Estimates, from a fitted model

ML-estimated average volume per atom [Å³]
Cs2Mo3SO13 | 16.54
rhombohedral Nb$_{3}$Mo$_{12}$Se$_{19}$ (R$\bar{3}$c, no. 167) | 20.4
Li4Cu3P (R32) | 13.08
FeHSO$_{5}$ | 10.78
BaZn2N2O8 | 13.93
Ca$_{2}$TaW$_{3}$N$_{7}$ | 11.54
trigonal NdAlTeO$_{6}$ (P$\bar{3}$, no. 147) | 12.40
Na9Ca3Al3In3P11 | 22.8
CeCuB$_{4}$H$_{2}$O$_{8}$ | 9.61
NbGeAu (F-43m) | 16.67
Cs$_{2}$Sn$_{2}$S$_{5}$ | 31.6
orthorhombic K$_{3}$EuGe$_{3}$H$_{2}$S$_{10}$ (Pnma, no. 62) | 24.5
Cd2H5C2Se2N5O8 | 12.31
rhombohedral Li$_{3}$CoO$_{3}$ (R32, no. 155) | 9.50
NbCo$_{5}$AsP$_{2}$ | 12.07
SrGa2Se4 | 26.8
LiSbCO$_{2}$F$_{3}$ | 13.16
LiPt$_{2}$Sn | 15.36
RbVPbO$_{4}$ | 18.20
OH$_{14.95}$Cl$_{0.05}$PdN$_{5}$Br$_{5}$ | 12.64
Sr$_{2}$SnNi$_{2}$ | 24.6
Ni$_{0.8}$Zn$_{0.2}$O | 9.28
V$_{4}$Cu$_{9}$F$_{2}$O$_{18}$ | 11.72
Ca$_{5}$Ru$_{3}$F$_{22}$ | 14.19
CdH$_{5}$C$_{5}$N$_{2}$O$_{4.5}$S$_{0.5}$ | 10.66
SmPbOS | 21.4
H$_{7}$C$_{6}$MnICl$_{2}$O$_{3}$ | 14.16
ZnCu$_{2}$AsH$_{7}$O$_{9}$ | 9.24
H$_{4}$PbC$_{3}$SI$_{3}$O$_{3}$ | 19.67
Cs$_{2}$Cr$_{3}$Se$_{10}$ | 27.9
NaNi$_{3}$Sb$_{4}$O$_{12}$ | 11.31
Sr3Ta2Cd0.54Ni0.46O9 | 13.12